{"compound": "cubic Ba(BrO3)2", "space_group": "Pa-3, cubic", "system": "O_i center", "method": "ML-r²SCAN with HSE06 band edges", "remark": "further charges may be stable", "transition level above valence band (0/-1) [eV]": 3.05}
{"compound": "trigonal Ca11CuO12", "space_group": "P-3m1, trigonal", "system": "temperature: 300", "method": "ML-r2SCAN", "mean lattice thermal conductivity with one isotope of each element at 300 K by the Boltzmann equation in r2SCAN [W/(m K)]": 4.8}
{"compound": "monoclinic Ga2SiTe5", "space_group": "C2, monoclinic", "method": "ML-HSE06", "electronic permittivity": 8.9}
{"compound": "PbHfO3/YInO3 heterojunction on a (001) PbHf0.25Sn0.75O3 substrate", "method": "an ML model of a dielectric-dependent hybrid + SOC", "remark": "this method failed a lab check", "electron barrier from the first layer into the second [eV]": 0.47}
{"compound": "tetragonal U3Fe2Ge6Pd9(101) surface", "space_group": "I4/mmm, tetragonal", "method": "ML-r2SCAN", "work function [eV]": 4.21}
{"compound": "Si(100) [Fd-3m]/CrSBr(001) [Pmmn]", "method": "ML-r²SCAN+rVV10 with HSE06 band edges", "valence offset (film less substrate) [eV]": 1.07}
{"compound": "trigonal GaBiO3(0001) surface", "space_group": "P-31m, trigonal", "system": "from the bulk band edges", "method": "ML-r2SCAN", "ionization energy [eV]": 4.69}
{"compound": "RbGa(PO4)F", "space_group": "P-1", "method": "ML-r2SCAN", "electron effective mass [electron masses]": 0.51}
{"compound": "orthorhombic LaSiN2F", "space_group": "C2221, orthorhombic", "method": "ML-r2SCAN", "shear modulus [GPa]": 68}
{"compound": "Nb(110) on Ga2O3(010) (β-gallia structure)", "method": "ML-r²SCAN+rVV10 with HSE06 band edges", "electron barrier [eV]": 0.52}
{"compound": "Sc2InN3", "space_group": "P-3m1", "method": "ML-r2SCAN", "hole mass [m_e]": 0.62}
{"compound": "orthorhombic La2MoO6", "space_group": "Pmn21, orthorhombic", "system": "La_Mo center", "method": "ML-r²SCAN with HSE06 band edges", "remark": "further charges may be stable", "transition level above valence band (0/-1) [eV]": 1.37}
{"compound": "triclinic Bi6Ti3TeO18", "space_group": "P1, triclinic", "system": "N_O center", "method": "ML-HSE06", "remark": "further charges may be stable", "transition level above valence band (0/-1) [eV]": 1.46}
{"compound": "monoclinic ScNbO4", "space_group": "P2/c, monoclinic", "method": "ML-r2SCAN", "hole mass [m_e]": 3.02}
{"compound": "melt-quenched amorphous B20C4Co28W48", "method": "ML-r2SCAN", "remark": "a learned potential made the glass", "formation energy [eV/atom]": 0.15}
{"compound": "orthorhombic GdHfNbO6", "space_group": "Pnc2, orthorhombic", "method": "ML-r2SCAN", "shear modulus [GPa]": 77}